{"formula": "intermetallic AgRhSc3", "sg": "No. 107", "xc": "ML-r²SCAN", "A^U": 0.40}
{"formula": "intermetallic YNi2RuGa4", "sg": "No. 5", "xc": "ML-r²SCAN", "A^U": 0.81}
{"formula": "Si2Ag6Sn4Pd3", "sg": "P-4m2", "xc": "ML-r²SCAN", "A^U": 0.89}
{"formula": "BaIrPd2Sc12V10", "sg": "No. 71", "xc": "ML-r²SCAN", "A^U": 0.47}